These calculated values have been blurred a little, so none is exact.

Evaluating the electron barrier from the first layer into the second for β-AlGaO3/β-Al1.25In0.25Ga0.5O3 on β-AlGaO3(010) with approximate dielectric-dependent hybrid+SOC gives about 0.0 eV.
Based on approximate HSE06+SOC, the electron barrier from the first layer into the second for an In0.4375Al0.5625As0.5625Sb0.4375/In0.875Ga0.125As0.8125Sb0.1875 heterostructure, strained to GaSb (001) is estimated at -0.96 eV.
With the approximate dielectric-dependent hybrid+SOC functional, the electron barrier from the first layer into the second for a β-AlIn0.25Ga0.75O3/β-Ga2O3 heterostructure, strained to β-Ga2O3 (010) works out to -0.70 eV.
The table lists the approximate HSE06+SOC electron barrier from the first layer into the second for an InAs0.25P0.75/InP heterostructure, strained to InP (110) as -0.12 eV.
For a GaP0.9375Sb0.0625/AlAs0.125P0.875 heterostructure, strained to GaAs0.1875P0.8125 (001), the electron barrier from the first layer into the second at the approximate HSE06+SOC level of theory is -0.7 eV.
The approximate HSE06+SOC electron barrier from the first layer into the second for an InAs/MgSe0.8125Te0.1875 heterostructure, strained to InAs (110) (remark: this method failed a lab check: barrier for electrons) is 1.49 eV.
